Estimated by a model fitted to DFT

formula	functional	remark	work of separation [J/m²]
LuMg (100) on top of YH$_2$ (111)	surrogate r2SCAN+rVV10	-	1.6
CoSn (0001) on top of Li (110)	surrogate r2SCAN+rVV10	-	2
ThGe (100) on top of ThCl$_4$ (001)	surrogate r2SCAN+rVV10	this method failed a lab check: work of separation	0.6
Pm-3m LaSn3(100) on Fm-3m Yb(111)	surrogate r2SCAN+rVV10	-	2
Be (0001)/corundum-type In$_2$O$_3$ (11$\bar{2}$0) interface	surrogate r2SCAN+rVV10	this method failed a lab check: a work of adhesion's change between two substrates	2.2
Cmcm Nb2B3(010) on Fm-3m DyH2(110)	surrogate r2SCAN+rVV10	-	2.3
ZnCl$_2$ (100) on top of KMgF$_3$ (100)	surrogate r2SCAN+rVV10	-	0.5
As$_2$Te$_3$ (001) on top of Bi$_2$O$_2$S (021)	surrogate r2SCAN+rVV10	-	0.4
InBi (001) on top of hexagonal Co (10$\bar{1}$0)	surrogate r2SCAN+rVV10	-	1.8
RuAl (100) on top of ZrSi$_2$ (021)	surrogate r2SCAN+rVV10	-	5.7
MgF$_2$ (110) on top of HgCdTe$_2$ (100) [zincblende (110)]	surrogate r2SCAN+rVV10	-	0.5
AlGaAs$_2$ (001) [zincblende (100)] on top of InP (100)	surrogate r2SCAN+rVV10	-	1.8